Properties predicted by machine learning for real and hypothetical materials

melt-quenched amorphous zirconium-silicon (39 at.% Zr and 61 at.% Si) by ML-r²SCAN (remark: a learned potential made the glass) → formation energy -0.45 eV/atom